amorphous Al–Zr–O (32.1 at.% Al, 6.6 at.% Zr and 61.3 at.% O); ML-r²SCAN+rVV10 (remark: a learned potential made the glass); modulus of elasticity 155 GPa
amorphous W–In–Al–O (14.9 at.% W, 9.9 at.% In, 6.2 at.% Al and 68.9 at.% O); ML-r²SCAN+rVV10 (remark: a learned potential made the glass); modulus of elasticity 59 GPa